Surrogate-model predictions

{"formula": "YPtSb (110)/BeSe (110) stack", "xc": "ML-predicted r²SCAN+rVV10", "ideal work of separation [J/m^2]": 0.68}
{"formula": "TmAu (110)/Ge (110) stack", "xc": "ML-predicted r²SCAN+rVV10", "remark": "this method failed a lab check: work of separation", "ideal work of separation [J/m^2]": 2.28}
{"formula": "P6/mmm BaAg5(10-10) on P6/mmm TiB2(10-11)", "xc": "ML-predicted r²SCAN+rVV10", "ideal work of separation [J/m^2]": 1.8}
{"formula": "P4/mmm FePt(001) on Pm-3m ThTe(110)", "xc": "ML-predicted r²SCAN+rVV10", "ideal work of separation [J/m^2]": 3.4}
{"formula": "CuZn (110) in contact with PtSi (111) (MnP structure)", "xc": "ML-predicted r²SCAN+rVV10", "remark": "this method has passed no lab check, and failed one on pairs that react", "ideal work of separation [J/m^2]": 2.47}
{"formula": "Fm-3m YB12(100) on Fd-3m Bi2Ru2O7(100)", "xc": "ML-predicted r²SCAN+rVV10", "ideal work of separation [J/m^2]": 3.25}
{"formula": "Sn (101)/Hf2S (0001) stack", "xc": "ML-predicted r²SCAN+rVV10", "ideal work of separation [J/m^2]": 3.24}
{"formula": "Bi (01-12)/ZrSe2 (0001) stack", "xc": "ML-predicted r²SCAN+rVV10", "remark": "this method failed a lab check: work of separation", "ideal work of separation [J/m^2]": 0.33}
{"formula": "YGe3 (001)/KZnF3 (100) stack", "xc": "ML-predicted r²SCAN+rVV10", "remark": "this method failed a lab check: work of separation", "ideal work of separation [J/m^2]": 1.03}
{"formula": "Nb3Au (110)/Cu2ZnGeS4 (110) stack", "xc": "ML-predicted r²SCAN+rVV10", "remark": "this method failed a lab check: work of separation", "ideal work of separation [J/m^2]": 2.76}
{"formula": "Fm-3m LiF(100) on P4/nmm PbClF(001)", "xc": "ML-predicted r²SCAN+rVV10", "ideal work of separation [J/m^2]": 0.22}
{"formula": "Nb4AlC3 (0001)/HfSi (110) stack", "xc": "ML-predicted r²SCAN+rVV10", "ideal work of separation [J/m^2]": 3.66}
{"formula": "NbIr (110)/YCuS2 (100) stack", "xc": "ML-predicted r²SCAN+rVV10", "remark": "this method failed a lab check: work of separation", "ideal work of separation [J/m^2]": 2.01}
{"formula": "MoSi2 (101)/SiO2 (101) (P41212) stack", "xc": "ML-predicted r²SCAN+rVV10", "remark": "this method failed a lab check: work of separation", "ideal work of separation [J/m^2]": 2.25}
{"formula": "P4/mmm TaRu(111) on P-3m1 MgBr2(0001)", "xc": "ML-predicted r²SCAN+rVV10", "remark": "this method failed a lab check: work of separation", "ideal work of separation [J/m^2]": 0.42}
{"formula": "VB (111)/InGaAs2 (001) [zincblende (100)] stack", "xc": "ML-predicted r²SCAN+rVV10", "remark": "this method failed a lab check: work of separation", "ideal work of separation [J/m^2]": 1.84}